Surrogate-model predictions

[surrogate r²SCAN+rVV10] P42/mnm CoGa3(111) on I41/amd Mo2N(100): work of separation = 2.88 J/m²